Neural-network predictions for possibly hypothetical materials (not calculations).

Crystal & Space group & Theory & Remark & Result \\
\hline
InN(11-20) (P63mc)/WSe2(0001) (P63/mmc) & - & ML-r2SCAN+rVV10 with HSE06 band edges & - & valence offset (film less substrate) -0.33 eV \\
amorphous Si30.2Lu3.7O66 & - & ML-r2SCAN with HSE06's shift & a learned potential made the glass; this method failed a lab check & estimated Tauc gap 6.86 eV \\
Ho2Co3Ru(10-11) & P63/mmc & ML-r²SCAN & - & work function 2.95 eV \\
Ni(100) (Fm-3m) grown on LaRh(001) (Cmcm) & - & ML-r2SCAN+rVV10 & this method failed a lab check & work of separation 3.24 J/m² \\
LaBi(100) (Fm-3m) grown on Cu2GeS3(010) (Cc) & - & ML-r2SCAN+rVV10 & this method failed a lab check & work of separation 0.86 J/m² \\
Zr3Sb2Ru8Pt3 & P4 & ML-r²SCAN & - & plasma frequency 2.99 eV \\
Ra2Zr2NiAg2Pd(0001) & P-3m1 & ML-r²SCAN & - & surface energy 0.32 J/m² \\
Mn in Al at 550 K & - & ML-r²SCAN & - & free energy of segregation to grain boundaries -0.10 eV \\
PtIn2 on Ga2AsP(110) & - & ML-r²SCAN & - & interface energy 0.99 J/m² \\
amorphous Hf27.3La4.8Si2O65.9 & - & ML-r2SCAN+rVV10 & a learned potential made the glass & Young's modulus 131 GPa \\
amorphous Si–Ba–Al–B–O–N (26.2 at.% Si, 8.3 at.% Ba, 5 at.% Al, 2.1 at.% B, 32.7 at.% O and 25.7 at.% N) & - & ML-r2SCAN+rVV10 & a learned potential made the glass & formation energy -2.20 eV/atom \\
PrHg(110) (Pm-3m)/Rh2O3(100) (Pbcn) & - & ML-r2SCAN+rVV10 with HSE06 band edges & this method failed a lab check; 4f levels left out & electron barrier 0.93 eV \\